Estimates, from a fitted model

For each compound: ML-estimated highest optical phonon frequency [cm⁻¹]; ML-estimated Debye temperature [K]; ML-estimated shear modulus [gigapascals]
CoTb(GeO3)3: 882 430 49
LiTiSi2O6: 1051 662 63
AlCEuH2O5: 2451 427 37
As3Pb5BrO12 (P6_3/m): 855 238 23
Fe2SrP2O9: 1159 486 46
Mg6Si5AsSe13: 506 256 22
Cs4Fe3H10: 1592 190 10
Li12Pr2In2Ge3O18: 781 489 47
Ta5Se4: 238 252 49
PtC2O2: 2172 209 15
Cs2In2I6: 150 105 6.0
Si2Hg: 426 260 32
Rb3Y2Cl9: 292 187 9
Ca2NiTeO6: 743 489 68
Sm6Tl6HgSe4S9: 278 181 22
Sr3ZnO: 202 239 21
Ti3Cl8: 383 221 12
Sr0.7Ca0.3FeO2: 638 408 56
NaAs3: 296 194 10
Mg(RbO)2 (P-3m1): 502 273 19
Ba3Zn3SnI4Cl12: 339 160 9
Ag2Ge2Te5: 229 149 12
Re2O5F4: 1091 190 12
KTaMnO4 (P-1): 841 351 39
MoN2 (molybdenum dinitride): 962 745 190
La2Mn0.95Cr0.05NiPb0.1O6: 664 400 66
RbNa2AlO3 (Pmmn): 772 395 27
Nd0.85Fe4Sb11.9As0.1: 257 302 57
AuTiN: 655 330 74
K3Sb2Br9: 213 141 6.8
CsSrCd6As5: 193 203 23
RbClF6 (R-3): 674 201 7.8